Please note that all values here are machine-learned estimates of the indicated method's results, not actual calculations or measurements. Some random noise has been added.

Property: association energy (neutral pair from neutral constituents, positive = bound); system: a defect pair of a substitutional F impurity at the S site and a Mo-site vacancy (F_S–V_Mo) in 2H-MoS2 (P63/mmc, hexagonal); ML-HSE06 hybrid DFT value: 1.9 eV.
With the ML-HSE06 hybrid DFT functional, the binding energy of the complex for neutral pair from neutral constituents (> 0 is attractive) for the arsenic–rhenium complex (As_W–Re_W) in 2H-WS2 (P6_3/mmc, #194) works out to 0.5 eV.
For the V_{O}–Ti_{Cu} center in cuprite (dicopper oxide), the E_b (neutral pair from neutral constituents, positive if bound) expected from ML-HSE06 hybrid DFT is 0.32 eV.
Applied to a complex of S in an interstitial position and a substitutional As impurity at the Y site ($\mathrm{S_{i}}$–$\mathrm{As_{Y}}$) in cubic yttrium sesquioxide (Ia$\bar{3}$), ML-HSE06 hybrid DFT gives the binding energy (positive if they attract) (between neutral defects) as 4.6 eV.
Turning to the Ti_B–W_B complex in cubic BAs (F-43m), the ML-HSE06 hybrid DFT association energy (neutral pair from neutral constituents, energy released on pairing) amounts to -0.33 eV.
We consider the F$_\text{As}$–Mo$_\text{i}$ center in CuAu-I ordered In$_{0.5}$Ga$_{0.5}$As (ordered alloy), for which the ML-HSE06 hybrid DFT complex binding energy for neutral pair from neutral constituents (positive = bound) is 1.66 eV.
Applied to S on O's site next to Ta on In's site in bixbyite In2O3 (Ia-3), ML-HSE06 hybrid DFT gives the binding energy (positive if they attract) (between neutral defects) as -0.3 eV.
If ML-HSE06 hybrid DFT is used for a vacancy of As next to Ba on In's site in CuAu-I ordered InGaAs2 (P-4m2, an ordered alloy), the resulting binding energy (positive if they attract) (between neutral defects) is 2.7 eV.
ML-HSE06 hybrid DFT predicts the E_b (neutral pair from neutral constituents, positive means attraction) for an As-for-O substitution complexed with an As-for-Ti substitution in anatase titania (I4_1/amd) to be 2.52 eV.
The binding energy (positive if they attract) (between neutral defects) that ML-HSE06 hybrid DFT assigns to Bi on N's site next to Te on N's site in beta-Si3N4 (P63/m) is 0.9 eV.
Using ML-HSE06 hybrid DFT, we find that the pair binding energy for neutral defects (positive means attraction) for the Sr–Pd complex (Sr_Zn–Pd_i) in cubic zinc(II) selenide is about 0.6 eV.
ML-HSE06 hybrid DFT predicts the pair binding energy for neutral pair from neutral constituents (energy released on pairing) for the O_i–Sc_i pair in monoclinic HfO2 to be 4.6 eV.
This section concerns Sc_Ga–V_As in zinc-blende GaAs, whose binding energy (positive if they attract) (between neutral defects) in ML-HSE06 hybrid DFT is about 1.2 eV.
Entry for the tantalum-magnesium pair (TaIn–MgIn) in bixbyite indium oxide (Ia-3, no. 206): ML-HSE06 hybrid DFT binding energy (> 0 is attractive) for neutral pair from neutral constituents = 3.33 eV.
Next is Mg on Ga's site next to interstitial Fe in zinc-blende GaP (F-43m), where ML-HSE06 hybrid DFT puts the binding energy (positive if they attract) (between neutral defects) at 2.32 eV.
In the case of a Na interstitial defect adjacent to Sb incorporated on the B sublattice in cubic BN (F-43m, #216), the binding energy of the complex for neutral defects (positive = bound) from ML-HSE06 hybrid DFT is about 0.46 eV.
